Output of a DFT surrogate for materials that may not exist (not first-principles results):

[ML-r²SCAN] Ba2TaN3 (Cmc21): r2SCAN gap without the coupling = 2.38 eV
[ML-r²SCAN] H36C27S3NO5 (P-1): r2SCAN gap without the coupling = 0.83 eV
[ML-r²SCAN] Ca2ScGaTe5 (Cmc21): r2SCAN gap without the coupling = 0.93 eV
[ML-r²SCAN] Sn15SiH64 (P1): r2SCAN gap without the coupling = 4.76 eV
[ML-r²SCAN] Rb2K3TcO6 (C2/m): r2SCAN gap without the coupling = 1.97 eV
[ML-r²SCAN] Cs7InGe2I8Cl4 (P-1): r2SCAN gap without the coupling = 2.42 eV
[ML-r²SCAN] Li15Nb2V3S20 (P-42m): r2SCAN gap without the coupling = 1.82 eV
[ML-r²SCAN] C24Ba24O2S6 (P-1): r2SCAN gap without the coupling = 1.02 eV
[ML-r²SCAN] C7H5PbN2S (P-1): r2SCAN gap without the coupling = 2.40 eV
[ML-r²SCAN] C12H15F3O4 (P1): r2SCAN gap without the coupling = 4.59 eV
[ML-r²SCAN] TlY(GaO3)2 (R-3): r2SCAN gap without the coupling = 2.36 eV
[ML-r²SCAN] Cr2Cd2Te2Mo2O15 (Cc): r2SCAN gap without the coupling = 2.14 eV
[ML-r²SCAN] BiNbO4 (P21/c): r2SCAN gap without the coupling = 2.70 eV
[ML-r²SCAN] K2POBr5 (P-1): r2SCAN gap without the coupling = 2.71 eV
[ML-r²SCAN] C12H17ClN2OS (P-1): r2SCAN gap without the coupling = 3.59 eV
[ML-r²SCAN] Tl2MgI2Cl2 (I4/mmm): r2SCAN gap without the coupling = 3.09 eV
[ML-r²SCAN] C16H16CaN6O8 (P-1): r2SCAN gap without the coupling = 2.87 eV
[ML-r²SCAN] Cs(OF2)(PF6) (P-4): r2SCAN gap without the coupling = 4.45 eV
[ML-r²SCAN] Pr2UO6 (Immm) (remark: 4f levels left out): r2SCAN gap without the coupling = 1.95 eV
[ML-r²SCAN] In2BrCl (Cmcm): r2SCAN gap without the coupling = 1.25 eV
[ML-r²SCAN] SrUO2(TeO3)2 (C2/m): r2SCAN gap without the coupling = 2.30 eV
[ML-r²SCAN] Sn3RhO4F8 (P1): r2SCAN gap without the coupling = 0.62 eV
[ML-r²SCAN] Sb3AsSe3O2 (P21): r2SCAN gap without the coupling = 1.29 eV
[ML-r²SCAN] Li2SO4 (P2): r2SCAN gap without the coupling = 6.85 eV